Estimated by a model fitted to DFT

compound; theory; remark; W_sep [J/m2]
Si3Ge(112) [diamond structure (110)]/LaTaO4(001); ML-r²SCAN+rVV10; -; 1.3
Co2Al9(101)/Na3OCl(110); ML-r²SCAN+rVV10; this method failed a lab check: work of separation; 1.3